Surrogate-model predictions

Fm-3m NaI(110)/P42/mnm MgSb2O6(001) interface
functional: ML-r²SCAN+rVV10
work of separation: 0.6 J/m²

Pm-3m SrHg(100)/Cmce Ga(111) interface
functional: ML-r²SCAN+rVV10
work of separation: 1.93 J/m²

C2/m TaAs2(10-1)/P-3m1 PtTe2(0001) interface
functional: ML-r²SCAN+rVV10
work of separation: 0.51 J/m²

Cmcm ZrSi(010)/F-43m BN(100) interface
functional: ML-r²SCAN+rVV10
remark: this method failed a lab check: work of separation
work of separation: 2.64 J/m²

P63/mmc Re(10-10) on P42/mnm GeO2(110)
functional: ML-r²SCAN+rVV10
remark: this method failed a lab check: work of separation
work of separation: 1.91 J/m²

Pm-3m Sr3SnO(100)/Pnnm InS(100) interface
functional: ML-r²SCAN+rVV10
remark: this method failed a lab check: work of separation
work of separation: 1.51 J/m²

Cmcm ZrSi2(021)/P4/mmm MnPt(110) interface
functional: ML-r²SCAN+rVV10
work of separation: 3.38 J/m²

Pbca PdSe2(001)/P4/nmm LaOF(001) interface
functional: ML-r²SCAN+rVV10
work of separation: 0.48 J/m²

P-6m2 WC(10-11) on P6/mmm LaGa2(0001)
functional: ML-r²SCAN+rVV10
work of separation: 3.1 J/m²

P42/mnm ZnF2(100)/Pnma PbBr2(100) interface
functional: ML-r²SCAN+rVV10
work of separation: 0.41 J/m²

I4/mmm Sr4As2O(110)/I222 Ag2BaSnS4(010) interface
functional: ML-r²SCAN+rVV10
work of separation: 0.59 J/m²

Pm-3m PrHg(111)/I4/mmm In(110) interface
functional: ML-r²SCAN+rVV10
work of separation: 1.96 J/m²

I4/mmm Pt2Si(101)/Pnma PtGe(011) interface
functional: ML-r²SCAN+rVV10
work of separation: 2.06 J/m²

Pm-3m TiRe(110)/I4/mmm Ca4P2O(001) interface
functional: ML-r²SCAN+rVV10
remark: this method failed a lab check: work of separation
work of separation: 1.83 J/m²

Fm-3m ThP(100) on R-3m Ge4As2Te7(0001)
functional: ML-r²SCAN+rVV10
remark: this method failed a lab check: work of separation
work of separation: 0.9 J/m²

P63/mmc Dy(10-11)/P63/mmc La(0001) interface
functional: ML-r²SCAN+rVV10
work of separation: 1.88 J/m²